Properties predicted by machine learning for materials that may not exist (not first-principles results):

Compound & Theory & Interface energy [J/m²] \\
\hline
ZrRuSi contact on SiGe(110) & ML-r²SCAN & 1.0 \\